Q: What does ML-DFT (r2SCAN) give for a dilute Sr solute in Mn in I-43m?
A: The solution energy E<sub>sol</sub> (elemental solute reference) is 2.50 eV.

Q: What does ML-DD-RSH-CAM give for a vacant Ge site (VGe) in PbCu<sub>16</sub>Hg<sub>7</sub>Ge<sub>8</sub>S<sub>32</sub> in Cm (remark: further charges may be stable)?
A: The acceptor ionization energy (0/−) is 1.04 eV.